Estimates from a network trained on simulations for known or invented materials (not calculations)

Calculations on the (110) surface of α-CdCrO4 with ML-DFT (r2SCAN) yield a surface energy of 0.60 J/m2.